Q: What does ML-r2SCAN+rVV10 with HSE06 band edges give for YOF(0001) [R-3m]/KCl(100) [Fm-3m]?
A: The E$_{v}$(YOF) - E$_{v}$(KCl) is 0.24 eV.

Q: What does ML-r2SCAN+rVV10 with HSE06 band edges give for InN(0001)A [P6$_{3}$mc]/KNbO$_{3}$(010) [Amm2]?
A: The E$_{v}$(InN) - E$_{v}$(KNbO$_{3}$) is 1.62 eV.

Q: What does ML-r2SCAN+rVV10 with HSE06 band edges give for ScPtSb(110) [F-43m]/LaTaO$_{4}$(001) [P2$_{1}$/c]?
A: The E$_{v}$(ScPtSb) - E$_{v}$(LaTaO$_{4}$) is 4.13 eV.

Q: What does ML-r2SCAN+rVV10 with HSE06 band edges give for AlN(11-20) [P6$_{3}$mc]/Ba$_{3}$GeO(010) [Pnma]?
A: The E$_{v}$(AlN) - E$_{v}$(Ba$_{3}$GeO) is -3.50 eV.

Q: What does ML-r2SCAN+rVV10 with HSE06 band edges give for Ar(100) [Fm-3m]/CdS(110) [F-43m]?
A: The E$_{v}$(Ar) - E$_{v}$(CdS) is -4.52 eV.

Task: estimate the ML-r2SCAN+rVV10 with HSE06 band edges result for MgCl$_{2}$(0001) [P-3m1]/MgB$_{9}$N(10-11) [R-3m].
Answer: E$_{v}$(MgCl$_{2}$) - E$_{v}$(MgB$_{9}$N) -4.00 eV

Q: What does ML-r2SCAN+rVV10 with HSE06 band edges give for HoN(100) [Fm-3m]/LaAlO$_{3}$(110) [Pm-3m] (remark: 4f levels left out)?
A: The E$_{v}$(HoN) - E$_{v}$(LaAlO$_{3}$) is 3.08 eV.

Task: estimate the ML-r2SCAN+rVV10 with HSE06 band edges result for Rb$_{2}$Te(111) [Fm-3m]/SrMg$_{2}$Bi$_{2}$(0001) [P-3m1].
Answer: E$_{v}$(Rb$_{2}$Te) - E$_{v}$(SrMg$_{2}$Bi$_{2}$) -1.98 eV